ML-r²SCAN predicts that orthorhombic RuGe<sub>2</sub> in Pnnm, orthorhombic (remark: without LO-TO splitting) has a top optical phonon of 300 cm-1.
ML-r2SCAN+rVV10 with HSE06 band edges gives the Re(0001)–LiCl(110) interface an electron barrier of 3.65 eV.
ML-r²SCAN gives triclinic LaSc<sub>4</sub>As<sub>5</sub> in P-1, triclinic a shear modulus of 53 GPa.
ML-HSE06 gives monoclinic SrPt<sub>2</sub>Te<sub>2</sub> in P2<sub>1</sub>/m, monoclinic a predicted band gap of 0.00 eV.
ML-r2SCAN+rVV10 predicts that amorphous Zn69W18Ge13 oxide (remark: a learned potential made the glass) has a formation energy of -1.80 eV/atom.
ML-r²SCAN gives rhombohedral Sn<sub>13</sub>Te<sub>10</sub>S<sub>3</sub> in R3, rhombohedral (temperature: 300) a mean lattice thermal conductivity with one isotope of each element at 300 K by the Boltzmann equation in r2SCAN of 0.68 W/(m K).
ML-r²SCAN predicts that a-Si<sub>0.41</sub>Sc<sub>0.29</sub>Al<sub>0.17</sub>Ti<sub>0.13</sub>O<sub>1.18</sub>N<sub>0.393</sub> (remark: a learned potential made the glass) has a formation energy of -2.68 eV/atom.
ML-r2SCAN+U+rVV10 gives K4HfTc2NiBr18 in No. 115 an energy of formation of -1.21 eV/atom.
ML-r²SCAN predicts that a neutral Ag vacancy in Ag2InAlTe4 in I-4 (Ag-rich) has a defect formation energy of 0.49 eV.
ML-r²SCAN predicts that a stack with a mixed oxide of zirconium (75%) and promethium (25%) between amorphous SiO<sub>2</sub> and amorphous HfO<sub>2</sub> (remark: a learned potential made the glass; this method failed a lab check; the HfO2 is largely crystalline) has a threshold shift of -0.211 V.
ML-r2SCAN+rVV10 predicts that the Al<sub>3</sub>Sc(111)–Al-terminated Ti<sub>2</sub>AlN(0001) interface (remark: this method failed a lab check) has a work of separation of 2.37 J/m².
ML-r²SCAN predicts that rhombohedral SiTiN<sub>2</sub> in R-3m, rhombohedral has a phonon-limited resistivity at 300 K of 29.9 μΩ cm.
an ML model of the study of a defect (r2SCAN+rVV10, against HSE06's band edges) gives S<sub>i</sub> in monoclinic Cu<sub>2</sub>CdGeTe<sub>3</sub>Se in Cm, monoclinic (remark: further charges may be stable) a defect's formation energy in mid-gap, under the growth that favours it of 1.99 eV.
ML-r2SCAN with hybrid band edges predicts that the amorphous HfO<sub>1.22</sub>N<sub>0.52</sub>/Si heterojunction (remark: a learned potential made the glass; this method failed a lab check) has an electron barrier of 1.00 eV.
ML-r²SCAN gives tetragonal Zr<sub>4</sub>IrAg in P4/mmm, tetragonal a bulk modulus of 126 GPa.
ML-r2SCAN+rVV10 gives AgCuReCl6 in R3 a mean electron mass of 4.0 m_e.